A fitted model's guesses for real and hypothetical materials (not simulated directly).

According to ML-DFT (PBEsol), Cr1 N3 Y2 [P63/mmc, no. 194] has an incompressibility of 192 GPa.
At the ML-r2SCAN with HSE06 band edges level, ScRh3 on top of H-terminated diamond(001) (remark: this method failed a lab check) shows an n-type SBH of 4.30 eV.